{"compound": "Ca2PrH7", "space_group": "C2/c", "method": "ML-DFT (r2SCAN)", "C11 [GPa]": 110}
{"compound": "SrSbSi", "space_group": "P6_3/mmc", "method": "ML-DFT (r2SCAN)", "C11 [GPa]": 84}
{"compound": "BiB3Se6", "space_group": "P1", "method": "ML-DFT (r2SCAN)", "C11 [GPa]": 73}
{"compound": "Zr12Ga4HN3", "space_group": "P4mm", "method": "ML-DFT (r2SCAN)", "C11 [GPa]": 221}
{"compound": "In5Sb4Te", "space_group": "I4/mmm", "method": "ML-r2SCAN+rVV10", "C11 [GPa]": 92}
{"compound": "intermetallic Sc2ZrMg", "space_group": "P4/mmm", "method": "ML-DFT (r2SCAN)", "C11 [GPa]": 109}
{"compound": "Ta3Nb3Ga2O2", "space_group": "R-3", "method": "ML-DFT (r2SCAN)", "C11 [GPa]": 310}
{"compound": "SrMg2AuZn", "space_group": "I4mm", "method": "ML-DFT (r2SCAN)", "C11 [GPa]": 63}
{"compound": "intermetallic Ca5Zn2", "space_group": "C2/c", "method": "ML-DFT (r2SCAN)", "C11 [GPa]": 38}
{"compound": "calcium titanium platinum nitride (CaTi3PtN2)", "space_group": "Pm", "method": "ML-DFT (r2SCAN)", "C11 [GPa]": 279}
{"compound": "intermetallic Pd2MnCo", "space_group": "P4/mmm", "method": "ML-DFT (r2SCAN)", "C11 [GPa]": 211}
{"compound": "intermetallic SrInSn2", "space_group": "P2_1/m", "method": "ML-DFT (r2SCAN)", "C11 [GPa]": 53}
{"compound": "intermetallic MoMnZnGa", "space_group": "F-43m", "method": "ML-DFT (r2SCAN)", "C11 [GPa]": 183}
{"compound": "CaAs2O6", "space_group": "P-31m", "method": "ML-DFT (r2SCAN)", "C11 [GPa]": 324}
{"compound": "SrSnN2", "space_group": "Cmce", "method": "ML-DFT (r2SCAN)", "C11 [GPa]": 176}
{"compound": "zinc phosphide (Zn5P8)", "space_group": "C2/m", "method": "ML-DFT (r2SCAN)", "C11 [GPa]": 138}